Machine-learning estimates, not calculations

With ML-predicted r2SCAN+rVV10, we obtain for Fm-3m BaF2(111) on P63/mmc K3As(0001) an ideal work of separation of 0.3 J/m².
Calculations on P6/mmm YCu5(0001) on Pm-3m CsPbBr3(100) with ML-predicted r2SCAN+rVV10 (remark: this method failed a lab check: work of separation) yield an ideal work of separation of 1.2 J/m².
With ML-predicted r2SCAN+rVV10, we obtain for Sb(0001) on TaN(110) (rock salt structure) (remark: this method has passed no lab check, and failed one on pairs that react) an ideal work of separation of 1.5 J/m².
With ML-predicted r2SCAN+rVV10, we obtain for Cmcm YGe3(001) on Fm-3m Mg2Ge(111) (remark: this method failed a lab check: work of separation) an ideal work of separation of 1.1 J/m².
Calculations on the Pm-3m TmIn3 (110)/I4_1/amd YVO4 (100) interface with ML-predicted r2SCAN+rVV10 (remark: this method failed a lab check: work of separation) yield an ideal work of separation of 1.3 J/m².
With ML-predicted r2SCAN+rVV10, we obtain for the Pnma IrSi (011)/P-3m1 BaMg2As2 (10-11) interface (remark: this method failed a lab check: work of separation) an ideal work of separation of 1.5 J/m².
Calculations on the Fd-3m Ge (110)/P2_1/c Ca3WO6 (10-1) interface with ML-predicted r2SCAN+rVV10 yield an ideal work of separation of 1.2 J/m².
Calculations on the Pmc2_1 AlGaN2 (010) [wurtzite (10-10)]/R-3c Ga2O3 (10-11) interface with ML-predicted r2SCAN+rVV10 yield an ideal work of separation of 2.2 J/m².
With ML-predicted r2SCAN+rVV10, we obtain for the Im-3m Na (110)/I4_1md TaAs (001) interface an ideal work of separation of 1.2 J/m².
Calculations on the I4/mcm Co2B (211)/P3_221 SiO2 (10-10) interface with ML-predicted r2SCAN+rVV10 (remark: this method failed a lab check: work of separation) yield an ideal work of separation of 2.5 J/m².
Calculations on the R-3m RbLaS2 (0001)/R-3m Al4C3 (0001) interface with ML-predicted r2SCAN+rVV10 yield an ideal work of separation of 0.2 J/m².
Calculations on P4/mmm TiAlN2(001) [rock salt (100)] on Pm-3n Mo3Ge(100) with ML-predicted r2SCAN+rVV10 yield an ideal work of separation of 2.9 J/m².
Calculations on the P-3m1 Ta2C (0001)/Pm-3n Nb3Te (110) interface with ML-predicted r2SCAN+rVV10 yield an ideal work of separation of 4.7 J/m².
With ML-predicted r2SCAN+rVV10, we obtain for a Pt3Sn (111) coating on Pd2Si (0001) (remark: this method has passed no lab check, and failed one on pairs that react) an ideal work of separation of 2.9 J/m².
With ML-predicted r2SCAN+rVV10, we obtain for the P-3m1 TiTe2 (0001)/R-3m RbNdS2 (0001) interface (remark: this method failed a lab check: work of separation) an ideal work of separation of 0.3 J/m².
With ML-predicted r2SCAN+rVV10, we obtain for the Pm-3m MgAu (111)/P2_1/m PbTi3O7 (001) interface (remark: this method failed a lab check: work of separation) an ideal work of separation of 1.5 J/m².
With ML-predicted r2SCAN+rVV10, we obtain for TiAl(101) on Nb2C(01−11) (anti-CdI2 structure) (remark: this method has passed no lab check, and failed one on pairs that react) an ideal work of separation of 3.8 J/m².
Calculations on a Ni (001) coating on NaF (110) with ML-predicted r2SCAN+rVV10 (remark: this method failed a lab check: a work of adhesion's change between two substrates) yield an ideal work of separation of 0.7 J/m².
With ML-predicted r2SCAN+rVV10, we obtain for P-6m2 WC(10-10) on I-42m Cu2CdGeTe4(001) (remark: this method failed a lab check: work of separation) an ideal work of separation of 1.1 J/m².
Calculations on the Fm-3m LaSe (100)/P6/mmm AlB2 (10-11) interface with ML-predicted r2SCAN+rVV10 yield an ideal work of separation of 1.9 J/m².
With ML-predicted r2SCAN+rVV10, we obtain for Cmcm TaB(010) on Pm-3m PrHg(111) an ideal work of separation of 3.3 J/m².
Calculations on the Fm-3m Co2MnSn (100)/Pbam PbZrO3 (001) interface with ML-predicted r2SCAN+rVV10 (remark: this method failed a lab check: work of separation) yield an ideal work of separation of 2.3 J/m².
With ML-predicted r2SCAN+rVV10, we obtain for the C2/m NbAs2 (10-1)/P6_3/mmc Ti2GaN (0001) interface an ideal work of separation of 3.4 J/m².
With ML-predicted r2SCAN+rVV10, we obtain for the P6_222 TaGe2 (10-11)/I4/mmm ZrH2 (112) interface an ideal work of separation of 2.5 J/m².